Estimates from a network trained on simulations for real and hypothetical materials (not first-principles results)

[ML-r²SCAN+rVV10] Ca2SrGeBr2 in C2/m, no. 12: ΔH_f = -1.55 eV per atom
[ML-r²SCAN+rVV10] Ge3P4 in P-43m, no. 215: static dielectric constant ε_0 = 15.7
[ML-r²SCAN+rVV10 with HSE06 band edges] Ir(001) on KCl(110) (rock salt structure): n-type Schottky barrier = 2.92 eV
[ML-r²SCAN+rVV10] Cr3SeCl4Br3 in P3m1: hole effective mass m_h* = 5.8 m_e
[ML-r2SCAN] In3As4 in C2/m: intraband plasma frequency = 3.02 eV
[ML-r²SCAN+rVV10 with HSE06 band edges] P4/mbm RbAlF4(001) on Pmn21 Ag3PS4(010): E_v(RbAlF4) - E_v(Ag3PS4) = -1.57 eV
[ML-r²SCAN+rVV10] amorphous Ta64Si28O8 at 2.133 g/cm³ (remark: a learned potential made the glass): E_form = -0.41 eV per atom
[ML-r²SCAN+rVV10 with HSE06 band edges] PtSe2(0001) (P-3m1) contact to RbNdO2(0001) (R-3m) (remark: this method failed a lab check; 4f levels left out): n-type Schottky barrier = 4.14 eV